Predictions of a model fitted to DFT for real and hypothetical materials (not first-principles results):

compound  symmetry  system  functional  remark  result
cubic Ge1 Ru1  P213  Cu_Ge center, in the growth environment that most promotes this defect  ML-r2SCAN with HSE06 band edges  further charges may be stable  E_form (E_F at midgap) 0.91 eV
Tl contact to ZnO(10-10)  -  -  ML-r2SCAN with HSE06 band edges  this method failed a lab check  n-type Schottky barrier 0.04 eV
rhombohedral Au1 Cu2 Ge4  R-3m  -  ML-r²SCAN  -  shear modulus μ 24.6 GPa
C4H7N3O2  P21/c  -  ML-r2SCAN+rVV10  -  effective hole mass 6.6 m_0
Im-3m Ir3Ge7(110) on P63mc AlN(11-20)  -  -  ML-r2SCAN+rVV10  this method failed a lab check  work per unit area to separate the interface into two free surfaces 1.73 J/m^2
SrMoO4  I-4c2  (100) surface, from the bulk band edges  ML-r²SCAN  -  IP 7.87 eV
rhombohedral Ca1 O6 Rh1 Sr3  R-3c  -  ML-PBEsol+U  -  high-frequency dielectric constant 6.09
interface between Sr(001) and LiTaO3(10−10)  -  -  ML-r2SCAN+rVV10  this method failed a lab check  reversible work per unit area to separate the interface into two free surfaces 1.25 J/m^2
orthorhombic Fr2 Hf1 O4 Rb2  Pnma  -  ML-r2SCAN+rVV10  -  shear modulus μ 11.0 GPa
tetragonal B4 Fe4 Na1  P42/n  -  ML-r²SCAN  -  average linear thermal expansivity at T = 300 K 8.9 10⁻⁶/K
cubic O12 Ra3 Ti4 (211)  Im-3m  -  ML-r²SCAN  -  surface energy γ 0.52 J/m^2
Ti6BBi2  P6mm  -  ML-r²SCAN  -  ΔH_f -0.33 eV atom⁻¹
monoclinic C7H5AgN6S  P21/c  -  ML-r2SCAN+rVV10  -  effective hole mass 6.9 m_0
KLuGeSe3  Pnma  -  ML-HSE06 with spin-orbit coupling where it matters, averaged at 300 K, over all directions  -  avg. m_h* at the HSE06 level 0.75 m_0
monoclinic ordered K3Er2Br4.5Cl4.5  C2  -  ML-r2SCAN and r2SCAN+rVV10  -  ε_s 6.06
P63/mmc Ti(0001) on I4/mmm Na3PaF8(110)  -  -  ML-r2SCAN+rVV10 with HSE06 band edges  this method failed a lab check  n-type Schottky barrier 0.55 eV